ML-r2SCAN+rVV10 with HSE06 band edges gives a rhombohedral Al2O3 (0001)/cuprite Cu2O (111) heterostructure a valence band lineup (Al2O3 measured from Cu2O) of -2.4 eV.
ML-r2SCAN+rVV10 with HSE06 band edges gives a monoclinic SrGa4O7 (001)/rock-salt NaI (100) heterostructure a valence band lineup (SrGa4O7 measured from NaI) of -1.1 eV.
ML-r2SCAN+rVV10 with HSE06 band edges gives Fm-3m BaF2(111) on Fd-3m Ge(110) a valence band lineup (BaF2 measured from Ge) of -5.9 eV.
ML-r2SCAN+rVV10 with HSE06 band edges gives a trigonal Pr2O2Se (0001)/tetragonal GeO2 (110) heterostructure (remark: 4f levels left out) a valence band lineup (Pr2O2Se measured from GeO2) of 2.8 eV.
ML-r2SCAN+rVV10 with HSE06 band edges gives Pmn21 AgCd2GaS4(010) on Fm-3m Li2O(111) a valence band lineup (AgCd2GaS4 measured from Li2O) of 0.0 eV.
ML-r2SCAN+rVV10 with HSE06 band edges gives a cubic BaS (100)/hexagonal WSe2 (0001) heterostructure a valence band lineup (BaS measured from WSe2) of -0.1 eV.
ML-r2SCAN+rVV10 with HSE06 band edges gives a tetragonal AlInP2 (112) [zincblende (110)]/monoclinic Ga2O3 (100) heterostructure a valence band lineup (AlInP2 measured from Ga2O3) of 2.7 eV.
ML-r2SCAN+rVV10 with HSE06 band edges predicts that a cubic Ge (100)/monoclinic HfS3 (001) heterostructure, lattice match 2 has a valence band lineup (Ge measured from HfS3) of 1.5 eV.
ML-r2SCAN+rVV10 with HSE06 band edges gives I-42d CuAlTe2(110) on Fm-3m BaS(100) a valence band lineup (CuAlTe2 measured from BaS) of 1.5 eV.
ML-r2SCAN+rVV10 with HSE06 band edges gives a pyrite-type PtAs2 (100)/orthorhombic RuP2 (010) heterostructure a valence band lineup (PtAs2 measured from RuP2) of 0.6 eV.
ML-r2SCAN+rVV10 with HSE06 band edges predicts that a cubic Xe (111)/orthorhombic Ta3N5 (001) heterostructure has a valence band lineup (Xe measured from Ta3N5) of -3.2 eV.
ML-r2SCAN+rVV10 with HSE06 band edges gives an orthorhombic SrCaSi (001)/orthorhombic AlGaN2 (010) [wurtzite (10-10)] heterostructure a valence band lineup (SrCaSi measured from AlGaN2) of 2.3 eV.